Surrogate-model predictions

We ran surrogate hybrid DFT (HSE06) on Cu in an interstitial position next to Mo substituting for Ga (Cu_{i}–Mo_{Ga}) in zinc-blende GaP (space group F-43m, No. 216) (remark: shallow levels aren't counted) and found that its charge-state transition level (+/0) referenced to the VBM is 1.25 eV.
We ran surrogate hybrid DFT (HSE06) on As on N's site next to Be on Al's site in wurtzite AlN (space group P63mc) and found that its Eb for As_{N}^3+ + Be_{Al}^0 -> (As_{N}–Be_{Al})^3+ (energy cost of separating the pair) is 2.83 eV.
When H in an interstitial position next to Ag substituting for Ga (H_{i}–Ag_{Ga}) in wurtzite GaN (space group P63mc, No. 186) is calculated with surrogate hybrid DFT (HSE06), the Eb for Ag_{Ga}^0 + H_{i}^+ -> (Ag_{Ga}–H_{i})^+ (energy cost of separating the pair) is 0.87 eV.
We ran ML-estimated hybrid DFT (HSE06) on Cu in an interstitial position next to C substituting for Si (Cu_{i}–C_{Si}) in zinc-blende Si0.5Ge0.5 (compositionally ordered alloy) and found that its Eb for C_{Si}^0 + Cu_{i}^+ -> (C_{Si}–Cu_{i})^+ (energy cost of separating the pair) is 0.21 eV.
When N hopping between interstitial positions in zinc-blende AlAs (3- charge state) is calculated with ML-predicted DFT (r2SCAN), the migration barrier is 1.64 eV.
When H in an interstitial position next to Sb substituting for Sr (H_{i}–Sb_{Sr}) in antiferrodistortive SrTiO3 is calculated with ML-hybrid DFT (HSE06), the Eb for Sb_{Sr}^+ + H_{i}^+ -> (Sb_{Sr}–H_{i})^2+ (energy cost of separating the pair) is 0.33 eV.
We ran ML-estimated hybrid DFT (HSE06) on Fe in an interstitial position next to F in an interstitial position (Fe_{i}–F_{i}) in baddeleyite-type HfO2 (remark: shallow levels aren't counted) and found that its charge-state transition level (2+/+) referenced to the VBM is 2.05 eV.
We ran surrogate hybrid DFT (HSE06) on vanadium in an interstitial position next to Mo substituting for B in h-BN and found that its Eb for neutral defects (energy cost of separating the pair) is 2.82 eV.
We ran ML-estimated hybrid DFT (HSE06) on S substituting for O next to N substituting for O (S_{O}–N_{O}) in wurtzite ZnO (space group P63mc, No. 186) and found that its Eb for neutral defects (energy cost of separating the pair) is 0.19 eV.
When Sb migration by the vacancy mechanism in ZnTe (space group F-43m) (zinc-blende, on Zn's site, paired with a vacancy of Zn, charge -1) is calculated with ML-predicted DFT (r2SCAN), the migration barrier is 1.49 eV.
When Li substituting for Ga next to F substituting for Sb (Li_{Ga}–F_{Sb}) in zinc-blende GaSb (space group F-43m, No. 216) is calculated with ML-predicted hybrid DFT (HSE06) (remark: shallow levels aren't counted), the charge-state transition level (0/2-) referenced to the VBM is 0.65 eV.
We ran estimated hybrid DFT (HSE06) on Na substituting for Zr next to Al substituting for Hf (Na_{Zr}–Al_{Hf}) in ordered Hf0.5Zr0.5O2 (space group Pc, No. 7) (compositionally ordered alloy) and found that its Eb for Al_{Hf}^0 + Na_{Zr}^0 -> (Al_{Hf}–Na_{Zr})^0 (energy cost of separating the pair) is 1.4 eV.